Machine-learning estimates, not calculations

Fm-3m ThN(111) on Fd-3m ScNi2(111); ML-predicted r²SCAN+rVV10; work per unit area to separate the interface into two free surfaces: 3.9 J m-2
tetragonal TaAs(103) on a CsCl-type NdHg(110) substrate; ML-predicted r²SCAN+rVV10; work per unit area to separate the interface into two free surfaces: 1.94 J m-2
tetragonal CoSn2(110) on a β′-TaRu(110) substrate; ML-predicted r²SCAN+rVV10; work per unit area to separate the interface into two free surfaces: 3.38 J m-2
L21 Co2FeAl(111) on a hexagonal Ti2InN(0001) substrate; ML-predicted r²SCAN+rVV10; work per unit area to separate the interface into two free surfaces: 4.87 J m-2
Fd-3m NdPt2(110) on Pna21 CdP2(100); ML-predicted r²SCAN+rVV10 (remark: this method failed a lab check: work of separation); work per unit area to separate the interface into two free surfaces: 1.8 J m-2
cubic YB6(111) on a hexagonal Cr2AlC(0001) substrate; ML-predicted r²SCAN+rVV10; work per unit area to separate the interface into two free surfaces: 4.72 J m-2
AuCu3-type TmIn3(110) on a tetragonal InBi(001) substrate; ML-predicted r²SCAN+rVV10; work per unit area to separate the interface into two free surfaces: 1 J m-2
orthorhombic Pt3Ge2(100) on a tetragonal Nb5Ge3(110) substrate; ML-predicted r²SCAN+rVV10; work per unit area to separate the interface into two free surfaces: 4.12 J m-2
P42/mnm CoGa3(111) on Im-3m Mo(111); ML-predicted r²SCAN+rVV10; work per unit area to separate the interface into two free surfaces: 3.86 J m-2
Pnma P2O5(100) on Fm-3m Rb2Te(110); ML-predicted r²SCAN+rVV10; work per unit area to separate the interface into two free surfaces: 0.32 J m-2
hexagonal Mo2GaC(10-12) on a bcc Na(110) substrate; ML-predicted r²SCAN+rVV10; work per unit area to separate the interface into two free surfaces: 1.34 J m-2
tetragonal BaS3(101) on a cubic AlAs(111)A substrate; ML-predicted r²SCAN+rVV10; work per unit area to separate the interface into two free surfaces: 0.68 J m-2